Surrogate-model predictions

Within ML-predicted r²SCAN+rVV10, cubic sodium fluoride (100) on top of cubic rubidium hydride (100) is found to have a work of separation of 0.25 J/m².
the nickel(111)/Al-terminated γ-LiAlO2-type lithium aluminate (101) interface was studied in ML-predicted r²SCAN+rVV10 (remark: this method failed a lab check: a work of adhesion's change between two substrates), where its work of separation equals 1.58 J/m².
zircon-type calcium chromate (101) on top of α-ZnAl2S4(110) was studied in ML-predicted r²SCAN+rVV10, where its work of separation equals 0.59 J/m².
Within ML-predicted r²SCAN+rVV10, hexagonal cadmium selenide (11-20) on top of orthorhombic potassium aurate (011) is found to have a work of separation of 0.36 J/m².
Within ML-predicted r²SCAN+rVV10, the rhodium(111)/orthorhombic perovskite-type calcium titanate (001) interface (remark: this method failed a lab check: a work of adhesion's change between two substrates) is found to have a work of separation of 1.29 J/m².
Within ML-predicted r²SCAN+rVV10, Pnma PdSi(111) on P63/mmc Ti2GaC(0001) is found to have a work of separation of 4.49 J/m².
Within ML-predicted r²SCAN+rVV10, hexagonal praseodymium(0001) on top of cubic ZrIr3(111) is found to have a work of separation of 3.52 J/m².
tetragonal Mo3B2(100) on top of face-centered cubic gold(111) was studied in ML-predicted r²SCAN+rVV10, where its work of separation equals 3.23 J/m².
orthorhombic Pd2B(010) on top of cubic yttrium dihydride (111) was studied in ML-predicted r²SCAN+rVV10, where its work of separation equals 2.25 J/m².
Within ML-predicted r²SCAN+rVV10, I4/mmm Hf3Te2(001) on P63/mmc Zn(10-10) is found to have a work of separation of 0.5 J/m².
hexagonal Hf5Si3(10-10) on top of tetragonal dysprosium oxytelluride (103) was studied in ML-predicted r²SCAN+rVV10 (remark: this method failed a lab check: work of separation), where its work of separation equals 2.24 J/m².
Fm-3m PbF2(110) on F-43m BeTe(110) was studied in ML-predicted r²SCAN+rVV10, where its work of separation equals 1.21 J/m².